VPd2 on CdTe(110) / ML-r2SCAN with HSE06 band edges (remark: this method failed a lab check) / p-type Schottky barrier: 1.1 eV